Estimated by a model fitted to DFT

cubic Si (111) with a cubic SrMg (111) overlayer by ML-estimated r²SCAN+rVV10 (remark: this method failed a lab check: work of separation) → work of separation 2.47 J/m²
cubic InTe (111) with a cubic Nb$_{3}$Sn (100) overlayer by ML-estimated r²SCAN+rVV10 → work of separation 2.38 J/m²
cubic Cu (110) with a hexagonal LiPd (10$\bar{1}$1) overlayer by ML-estimated r²SCAN+rVV10 → work of separation 2.67 J/m²
trigonal Co$_{2}$AlSi$_{2}$ (01$\bar{1}$1) with a cubic LaSe (100) overlayer by ML-estimated r²SCAN+rVV10 → work of separation 1.59 J/m²
cubic Rh (111) with a tetragonal CoSn$_{2}$ (101) overlayer by ML-estimated r²SCAN+rVV10 → work of separation 3.19 J/m²
cubic Co$_{2}$MnGa (100) with a rhombohedral PdCoO$_{2}$ (01$\bar{1}$5) overlayer by ML-estimated r²SCAN+rVV10 → work of separation 3.88 J/m²
cubic PdAs$_{2}$ (100) with a cubic ScRh$_{3}$ (100) overlayer by ML-estimated r²SCAN+rVV10 → work of separation 3.37 J/m²
orthorhombic YF$_{3}$ (010) with a cubic NbIr$_{3}$ (110) overlayer by ML-estimated r²SCAN+rVV10 (remark: this method failed a lab check: work of separation) → work of separation 0.72 J/m²